The numbers that follow are not calculations or measurements: all are machine-learned estimates of what the specified method would give. Some random noise has been added.

Our ML-HSE06 estimate of the defect binding energy (pair and separate parts all uncharged, positive means bound) for one Ba atom in place of a host Ti atom in the first coordination shell of one Na atom in an interstitial position in TiO2 (P42/mnm) is about 3.6 eV.
The table lists the ML-HSE06 interstitial trapping energy (energy before capture minus energy after, neutral charge states throughout) for a vacancy decorated with two C on adjacent substitutional sites in germanium with an extra Au atom between lattice sites attached as about 4.4 eV.
According to ML-HSE06, the defect-pair binding energy (all species neutral, positive for attraction) for an extra C atom between lattice sites next to Pd at an interstitial site in HfSiO4 (I41/amd) equals 4.4 eV.
If you need the pair binding strength (energy by which the neutral pair lies below its separate neutral constituents) for F substituting for Ge directly beside substitutional Na on the Ge site in SiGe, ordered as zinc blende (the real alloy is random), ML-HSE06 gives 3.0 eV.
Result for Ni(001) in contact with ZrO2(101) (tetragonal zirconia structure) across an interface containing 1.2e15 C atoms per square centimetre (remark: not checked against measurements), ML-r2SCAN level, relaxed separation work (lower of the values for leaving the impurity on the film or on the substrate): 0.1 J/m2.
The ML-r2SCAN functional places the work of separation after relaxation for the Os(0001)/rutile-type TiO2(100) interface after the addition of 11.8 S atoms per square nanometre (remark: not checked against measurements) at about 0.2 J/m2.
Density functional theory with ML-r2SCAN puts the dopant segregation energy for the Nb interstitial at the Ge(001) face beneath a layer of AuZn (remark: an idealized interface) at about -2.0 eV.
Next is the nearest-neighbour configuration of the W_Si substitutional defect and S on the Ge sublattice in SiGe, ordered as zinc blende (the real alloy is random), where ML-HSE06 puts the pair dissociation energy (energy needed to split the neutral pair into isolated neutral defects) at about 2.0 eV.
Q: What is the ML-r2SCAN interfacial segregation energy (energy at the preferred interface site, taking the semiconductor interior as zero) for the C_i defect at the junction of In and SiGe(001) (remark: an idealized interface)? A: -1.88 eV.
The predicted binding energy of the added interstitial for one Hf atom in an interstitial position held at the Si4V cluster in germanium (remark: all defects neutral), using ML-HSE06, is about 3.62 eV.
For the interfacial dopant segregation energy of a single Pt interstitial at the interface between Gd and SiGe(001) (remark: an idealized interface), ML-r2SCAN yields -4.0 eV.
If ML-HSE06 is used for substitutional Ta on the Ge site directly beside a single H interstitial in SiGe (F-43m) (remark: all defects neutral), the resulting defect-pair binding energy is about 1.7 eV.
For reference, the ML-HSE06 complex binding energy (sum of the two neutral formation energies minus that of the neutral pair) for the first-neighbour pair formed by the Bi_Ge substitutional defect and the Ag_Ge substitutional defect in SiGe, ordered as zinc blende (the real alloy is random) is 1.1 eV.
Entry for the CuAu(101)/Li3PO4(110) (lithiophosphate structure) stack with O at a dose of 2.6e14 cm^-2 between the layers (remark: not checked against measurements): ML-r2SCAN relaxed work of separation = about 0.32 J/m².
